Estimated by a model fitted to DFT

Within surrogate HSE06, silicon at the hafnium position paired with cobalt at an interstitial site in monoclinic HfO$_{2}$ is found to have a binding energy (> 0 is attractive) for Si$_{\mathrm{Hf}}^{×}$ + Co$_{\mathrm{i}}^{•}$ ⇌ (Si$_{\mathrm{Hf}}$–Co$_{\mathrm{i}}$)$^{•}$ of 1.09 eV.
Within estimated HSE06, lithium at the silicon position paired with titanium at the silicon position in orthorhombic Si$_{2}$N$_{2}$O (Cmc2$_{1}$) (remark: shallow levels aren't counted) is found to have a (3−/4−) CTL above the VBM of 6.55 eV.
Chlorine at the nitrogen position paired with oxygen at the nitrogen position in AlN was studied in ML-estimated HSE06 (remark: shallow levels aren't counted), where its (3+/+) CTL above the VBM equals 3.8 eV.
Within ML-r²SCAN, vacancy-assisted diffusion of substitutional yttrium on silicon sites in 4H-SiC (q=-2) is found to have a migration barrier of 3.72 eV.
Interstitial Co next to interstitial Fe in diamond cubic Si (Fd-3m) was studied in surrogate HSE06, where its binding energy (> 0 is attractive) for Co$_{\mathrm{i}}^{•}$ + Fe$_{\mathrm{i}}^{×}$ ⇌ (Co$_{\mathrm{i}}$–Fe$_{\mathrm{i}}$)$^{•}$ equals 0.28 eV.
Within estimated HSE06, Cr migration by the interstitial mechanism in ZnTe (F-43m) (zinc-blende, charge +3) is found to have a migration barrier of 1.14 eV.
Mo on Al's site next to W on Al's site in alpha-Al2O3 (R-3c) was studied in ML-predicted HSE06, where its binding energy (> 0 is attractive) for Mo$_{\mathrm{Al}}$′ + W$_{\mathrm{Al}}^{×}$ ⇌ (Mo$_{\mathrm{Al}}$–W$_{\mathrm{Al}}$)′ equals 1.21 eV.
Within ML-predicted HSE06, chlorine at the selenium position paired with titanium at the tungsten position in 2H-WSe$_{2}$ (P6$_{3}$/mmc) is found to have a binding energy (> 0 is attractive) for neutral pair from neutral constituents of 2.07 eV.
Within ML-estimated HSE06, aluminum at the silicon position paired with tellurium at the oxygen position in α-quartz SiO$_{2}$ (P3$_{2}$21) (remark: shallow levels aren't counted) is found to have a (+/0) CTL above the VBM of 2.52 eV.
Within ML-estimated HSE06, W on In's site next to interstitial N in bixbyite In2O3 (Ia-3) is found to have a binding energy (> 0 is attractive) for W$_{\mathrm{In}}^{•••}$ + N$_{\mathrm{i}}$′ ⇌ (W$_{\mathrm{In}}$–N$_{\mathrm{i}}$)$^{••}$ of 2.31 eV.
Re on Mg's site next to interstitial O in MgO (Fm-3m) was studied in ML-predicted HSE06, where its binding energy (> 0 is attractive) for Re$_{\mathrm{Mg}}^{•••}$ + O$_{\mathrm{i}}^{×}$ ⇌ (Re$_{\mathrm{Mg}}$–O$_{\mathrm{i}}$)$^{•••}$ equals 0.04 eV.
Fe migration by the interstitial mechanism in C (Fd-3m) (diamond-cubic, charge 0) was studied in ML-estimated r²SCAN, where its migration barrier equals 1.66 eV.